crystal; symmetry; functional; σ_abs/V for a small spherical nanoparticle in water at λ = 400–700 nm [μm²/μm³]
trigonal La₃Nb₆In₃Si₂Mo; P3m1; ML-r2SCAN; 12.3
tetragonal In₄MoSi₃; I4/mcm; ML-r2SCAN; 8.30
monoclinic TaV₄N₂; C2/m; ML-r2SCAN; 11.5
orthorhombic Sr₂Al₃GaRh₂Au; C222₁; ML-r2SCAN; 24.8
Ir4GeSi3; Pm; ML-r2SCAN; 8.54
monoclinic Sc₃₂TaPd₁₄N₁₂; C2/m; ML-r2SCAN; 20.1
cubic Sc₂NiZn; Fm3̄m; ML-r2SCAN; 18.2
Y3Ag3PtCuGa; P-6; ML-r2SCAN; 23.0